# Approximate values from a learned model for possibly hypothetical materials

crystal; theory; interface energy [J/m²]
Be4B contact to GaN (000-1); ML-r2SCAN meta-GGA; -0.20
VNi2 contact to InGaP2 (001); ML-r2SCAN meta-GGA; 0.21
Ca5Si3 contact to GaN (000-1); ML-r2SCAN meta-GGA; 0.83
TaPt2 contact to AlP (001); ML-r2SCAN meta-GGA; 1.02
HfGa2 on 6H-SiC(0001); ML-r2SCAN meta-GGA; 1.82
TaPd3 contact to Si (001), with segregated S; ML-r2SCAN meta-GGA; 0.13
Mg2La contact to diamond (001); ML-r2SCAN meta-GGA; 3.08
NbNi3 contact to Si (001), with segregated P; ML-r2SCAN meta-GGA; 0.17
YIr on ZnTe(001); ML-r2SCAN meta-GGA; -0.22
NbAu2 contact to InAlP2 (001); ML-r2SCAN meta-GGA; 0.92
GdSi contact to AlN (000-1); ML-r2SCAN meta-GGA; 1.76
Ni5Ga3 contact to H-terminated diamond (110); ML-r2SCAN meta-GGA; 0.56
TaSi2 contact to diamond (001); ML-r2SCAN meta-GGA; 4.44
RuO2 contact to ZnSe (001); ML-r2SCAN meta-GGA; 0.04
RuZn3 contact to H-terminated diamond (110); ML-r2SCAN meta-GGA; 0.17
SrGe contact to GaP (001); ML-r2SCAN meta-GGA; -0.10
RhTe2 contact to InGaP2 (001); ML-r2SCAN meta-GGA; 0.62
HfRh3 on SiGe(001); ML-r2SCAN meta-GGA; -0.52
Lu3Si5 contact to AlGaAs2 (001); ML-r2SCAN meta-GGA; 0.09
In contact to AlAs (001); ML-r2SCAN meta-GGA; 0.42
V3Ir on Si(001), with segregated In; ML-r2SCAN meta-GGA; 1.05
AuGa on InAlAs2(110); ML-r2SCAN meta-GGA; 0.59
CuAl2 contact to ZnTe (001); ML-r2SCAN meta-GGA; 0.86
BeCu contact to 3C-SiC (110); ML-r2SCAN meta-GGA; 2.24